Task: estimate the ML-r²SCAN with HSE06's shift result for amorphous Si44Te43Li13 oxide (remark: a learned potential made the glass; this method failed a lab check).
Answer: predicted Tauc bandgap Eg 3.89 eV

Task: estimate the ML-r²SCAN with HSE06's shift result for a-Se41S37Al15Sb7 (remark: a learned potential made the glass; this method failed a lab check).
Answer: predicted Tauc bandgap Eg 1.45 eV

Q: What does ML-r²SCAN with HSE06's shift give for a-HfO2-ZrO2-Al2O3-TeO2 (molar ratio 37.5:35.2:13.6:13.6) (remark: a learned potential made the glass; this method failed a lab check)?
A: The predicted Tauc bandgap Eg is 4.58 eV.

Q: What does ML-r²SCAN with HSE06's shift give for amorphous Ge31Si8Hf46Se15 (remark: a learned potential made the glass; this method failed a lab check)?
A: The predicted Tauc bandgap Eg is 2.36 eV.

Task: estimate the ML-r²SCAN with HSE06's shift result for a-Nb2O5-Ga2O3 (molar ratio 51:49) (remark: a learned potential made the glass; this method failed a lab check).
Answer: predicted Tauc bandgap Eg 4.40 eV

Task: estimate the ML-r²SCAN with HSE06's shift result for a-SiO2-P2O5-ZnO-Y2O3 (molar ratio 56.8:23.2:14.2:5.8) (remark: a learned potential made the glass; this method failed a lab check).
Answer: predicted Tauc bandgap Eg 6.62 eV

Task: estimate the ML-r²SCAN with HSE06's shift result for a-In2O3-WO3-ZnO-SnO2 (molar ratio 30.7:24.8:23.5:20.9) (remark: a learned potential made the glass; this method failed a lab check).
Answer: predicted Tauc bandgap Eg 3.23 eV

Q: What does ML-r²SCAN with HSE06's shift give for a-Ge36As24Te23Sb17 (remark: a learned potential made the glass; this method failed a lab check)?
A: The predicted Tauc bandgap Eg is 0.33 eV.

Q: What does ML-r²SCAN with HSE06's shift give for amorphous Al69H12Ti9B10 oxide (remark: a learned potential made the glass; this method failed a lab check)?
A: The predicted Tauc bandgap Eg is 4.29 eV.

Q: What does ML-r²SCAN with HSE06's shift give for amorphous N37Hf32Al16Ba15 oxide (remark: a learned potential made the glass; this method failed a lab check)?
A: The predicted Tauc bandgap Eg is 4.41 eV.

Q: What does ML-r²SCAN with HSE06's shift give for a-SiO2-HfO2 (molar ratio 64:36) (remark: a learned potential made the glass; this method failed a lab check)?
A: The predicted Tauc bandgap Eg is 6.18 eV.

Q: What does ML-r²SCAN with HSE06's shift give for a-SiO2-ZrO2 (molar ratio 66:34) (remark: a learned potential made the glass; this method failed a lab check)?
A: The predicted Tauc bandgap Eg is 5.81 eV.

Q: What does ML-r²SCAN with HSE06's shift give for a-Si24.9Y6.8Al6O48.6N13.7 (remark: a learned potential made the glass; this method failed a lab check)?
A: The predicted Tauc bandgap Eg is 5.33 eV.

Q: What does ML-r²SCAN with HSE06's shift give for amorphous Ge41Si8Te45As6 (remark: a learned potential made the glass; this method failed a lab check)?
A: The predicted Tauc bandgap Eg is 0.47 eV.

Q: What does ML-r²SCAN with HSE06's shift give for a-HfO2-Nb2O5 (molar ratio 90.7:9.3) (remark: a learned potential made the glass; this method failed a lab check)?
A: The predicted Tauc bandgap Eg is 4.41 eV.

Task: estimate the ML-r²SCAN with HSE06's shift result for a-B2O3-La2O3-Al2O3 (molar ratio 85:9:6) (remark: a learned potential made the glass; this method failed a lab check).
Answer: predicted Tauc bandgap Eg 7.00 eV

Task: estimate the ML-r²SCAN with HSE06's shift result for amorphous Al44Si34La22 oxide (remark: a learned potential made the glass; this method failed a lab check).
Answer: predicted Tauc bandgap Eg 6.46 eV

Task: estimate the ML-r²SCAN with HSE06's shift result for a-TiO2-La2O3-Nb2O5 (molar ratio 71:18.1:11) (remark: a learned potential made the glass; this method failed a lab check).
Answer: predicted Tauc bandgap Eg 4.28 eV

Task: estimate the ML-r²SCAN with HSE06's shift result for a-Si0.81Mg0.19O0.49N0.88 (remark: a learned potential made the glass; this method failed a lab check).
Answer: predicted Tauc bandgap Eg 4.93 eV

Task: estimate the ML-r²SCAN with HSE06's shift result for amorphous Hf55Cu25Ti11Zr9 oxide (remark: a learned potential made the glass; this method failed a lab check).
Answer: predicted Tauc bandgap Eg 4.12 eV

Task: estimate the ML-r²SCAN with HSE06's shift result for a-Se39Sb23Te22Ge16 (remark: a learned potential made the glass; this method failed a lab check).
Answer: predicted Tauc bandgap Eg 1.05 eV

Task: estimate the ML-r²SCAN with HSE06's shift result for amorphous La56Hf40Ti4 oxynitride with 10% N (remark: a learned potential made the glass; this method failed a lab check).
Answer: predicted Tauc bandgap Eg 3.96 eV

Task: estimate the ML-r²SCAN with HSE06's shift result for a-Zr0.58Hf0.42O0.88N0.75 (remark: a learned potential made the glass; this method failed a lab check).
Answer: predicted Tauc bandgap Eg 3.11 eV

Task: estimate the ML-r²SCAN with HSE06's shift result for a-WO3-TiO2-BaO (molar ratio 55:40:5) (remark: a learned potential made the glass; this method failed a lab check).
Answer: predicted Tauc bandgap Eg 4.06 eV